# A fitted model's guesses for materials that may not exist

- AgInSiSe4 (No. 82): ML-r2SCAN+rVV10 hole eff. mass 1.2 m0
- Hf2ScSbO7 (No. 74): ML-r²SCAN hole eff. mass 1.3 m0
- Ca2CrSbO6 (No. 11): ML-r2SCAN+U hole eff. mass 5 m0
- C4N4S3 (No. 11): ML-r2SCAN+rVV10 hole eff. mass 5 m0
- ScCl2 (No. 2): ML-r2SCAN+rVV10 hole eff. mass 6 m0
- RbNaYCl5 (C2/c): ML-r2SCAN+rVV10 hole eff. mass 7 m0
- Mn2Ru(CN)6 (No. 162): ML-r²SCAN hole eff. mass 2.1 m0
- K3Sc3PuS8 (No. 166): ML-r²SCAN hole eff. mass 1.6 m0